Surrogate-model predictions

LaRh2(100) on lithium fluoride (100) by surrogate r2SCAN+rVV10 (remark: this method failed a lab check: work of separation) => work of separation 0.54 J/m²
Pm-3m NiAl(110) on P-6m2 MoP(10-10) by surrogate r2SCAN+rVV10 => work of separation 2.52 J/m²
Cu3Al(021) on chromium(110) by surrogate r2SCAN+rVV10 => work of separation 3.54 J/m²
Pnma CsPbBr3(010) on Pnnm OsP2(101) by surrogate r2SCAN+rVV10 => work of separation 0.65 J/m²
neodymium scandate (001) on Ga2AsP(112) [zincblende (110)] by surrogate r2SCAN+rVV10 => work of separation 1.42 J/m²
R-3c AlF3(10-14) on Fm-3m Na2Se(110) by surrogate r2SCAN+rVV10 => work of separation 1.02 J/m²
Pm-3m Ba3SnO(100) on Pm-3n Nb3Te(111) by surrogate r2SCAN+rVV10 => work of separation 1.81 J/m²
NbRh3(100) on Ba3TiS5(001) by surrogate r2SCAN+rVV10 (remark: this method failed a lab check: work of separation) => work of separation 1.57 J/m²
niobium diarsenide (20-1) on palladium monotelluride (10-10) by surrogate r2SCAN+rVV10 => work of separation 0.93 J/m²
Pm-3m RuAl(110) on P42/mnm TiO2(100) by surrogate r2SCAN+rVV10 (remark: this method failed a lab check: work of separation) => work of separation 1.21 J/m²
tetragonal lead titanate (100) on terbium oxytelluride (103) by surrogate r2SCAN+rVV10 => work of separation 1.73 J/m²
osmium monosilicide (100) on thallium bismuth telluride (10-14) by surrogate r2SCAN+rVV10 => work of separation 2.02 J/m²
Pm-3m ThRh3(100) on R3m NiS(10-11) by surrogate r2SCAN+rVV10 => work of separation 3.57 J/m²
tetragonal yttrium disilicide (103) on strontium orthotitanate (001) by surrogate r2SCAN+rVV10 (remark: this method failed a lab check: work of separation) => work of separation 0.88 J/m²
P63/mmc Tl(0001) on Pm-3m KMnF3(100) by surrogate r2SCAN+rVV10 (remark: this method failed a lab check: work of separation) => work of separation 0.51 J/m²
Fddd RuAl2(001) on P-3m1 CaMg2Bi2(0001) by surrogate r2SCAN+rVV10 => work of separation 1.6 J/m²
Fm-3m Pt(110) on Pnma SrIn2O4(100) by surrogate r2SCAN+rVV10 (remark: this method failed a lab check: work of separation) => work of separation 2.15 J/m²
titanium aluminide (101)/Co-terminated cobalt monosilicide (111) stack by surrogate r2SCAN+rVV10 (remark: this method has passed no lab check, and failed one on pairs that react) => work of separation 3.53 J/m²
titanium silicon carbide (10-12) on molybdenum disilicide (001) by surrogate r2SCAN+rVV10 => work of separation 3.54 J/m²
Cmcm SrSn(001) on I4/mcm Nb5Si3(100) by surrogate r2SCAN+rVV10 => work of separation 1.94 J/m²
P6/mmm LaCu2(10-10) on P63/mmc YSF(10-10) by surrogate r2SCAN+rVV10 (remark: this method failed a lab check: work of separation) => work of separation 0.9 J/m²
molybdenum mononitride (10-10) on iridium(110) by surrogate r2SCAN+rVV10 => work of separation 4.65 J/m²
fcc cobalt(110) on hafnium triselenide (001) by surrogate r2SCAN+rVV10 (remark: this method failed a lab check: work of separation) => work of separation 1.74 J/m²
P4/mmm CoPt(101) on P63/mmc Ti2GaN(0001) by surrogate r2SCAN+rVV10 => work of separation 5.51 J/m²
hexagonal cobalt(0001) on SnF3(110) by surrogate r2SCAN+rVV10 (remark: this method failed a lab check: work of separation) => work of separation 1.03 J/m²
rubidium fluoride (100) on copper niobium selenide (100) by surrogate r2SCAN+rVV10 => work of separation 0.59 J/m²
Pm-3m ZrRh3(111) on P63/mmc Na3P(10-10) by surrogate r2SCAN+rVV10 (remark: this method failed a lab check: work of separation) => work of separation 1.44 J/m²
rhombohedral gallium oxide (01-12) on beryllium selenide (100) by surrogate r2SCAN+rVV10 => work of separation 1.96 J/m²
cobalt monoboride (110) on gallium fluoride (10-14) by surrogate r2SCAN+rVV10 (remark: this method failed a lab check: work of separation) => work of separation 0.99 J/m²
YbIn(110) on zinc aluminum selenide (100) by surrogate r2SCAN+rVV10 (remark: this method failed a lab check: work of separation) => work of separation 1.13 J/m²
Ir3Si(101) on scandium monosilicide (010) by surrogate r2SCAN+rVV10 => work of separation 3.9 J/m²
P-6m2 NbN(10-11) on Pm-3m Pd3Sn(110) by surrogate r2SCAN+rVV10 => work of separation 3.7 J/m²